{"compound": "OPb2Zr4", "space_group": "C2/m", "system": "(20-1) surface", "method": "ML-r2SCAN meta-GGA", "specific surface energy [J m⁻²]": 1.10}
{"compound": "N4Sr4Ti", "space_group": "Pnma", "system": "(102) surface", "method": "ML-r2SCAN meta-GGA", "specific surface energy [J m⁻²]": 0.92}
{"compound": "Ag11BiCuF19", "space_group": "R-3", "system": "(01-12) surface", "method": "ML-r2SCAN meta-GGA", "specific surface energy [J m⁻²]": 0.34}
{"compound": "AuN5O4", "space_group": "Immm", "system": "(110) surface", "method": "ML-r2SCAN meta-GGA", "specific surface energy [J m⁻²]": 0.08}
{"compound": "Se24V9W5", "space_group": "Pmm2", "system": "(121) surface", "method": "ML-r2SCAN+rVV10", "specific surface energy [J m⁻²]": 0.95}
{"compound": "Nb2O15Sr4Ti3", "space_group": "R-3m", "system": "(0001) surface", "method": "ML-r2SCAN meta-GGA", "specific surface energy [J m⁻²]": 1.02}
{"compound": "AlKTe3V", "space_group": "P21", "system": "(012) surface", "method": "ML-r2SCAN meta-GGA", "specific surface energy [J m⁻²]": 0.26}
{"compound": "Al2Au7Zn", "space_group": "I4/mmm", "system": "(100) surface", "method": "ML-r2SCAN meta-GGA", "specific surface energy [J m⁻²]": 0.92}
{"compound": "CsHfNSe", "space_group": "Pnma", "system": "(011) surface", "method": "ML-r2SCAN meta-GGA", "specific surface energy [J m⁻²]": 0.40}
{"compound": "lead bromoiodide (PbIBr)", "space_group": "Pnma", "system": "(001) surface", "method": "ML-r2SCAN+rVV10", "specific surface energy [J m⁻²]": 0.25}
{"compound": "Ca2Mg3Te8Zn3", "space_group": "P-43m", "system": "(110) surface", "method": "ML-r2SCAN+rVV10", "specific surface energy [J m⁻²]": 0.43}
{"compound": "CdEu2Sb4", "space_group": "P-4m2", "system": "(112) surface", "method": "ML-r2SCAN+rVV10", "specific surface energy [J m⁻²]": 0.71}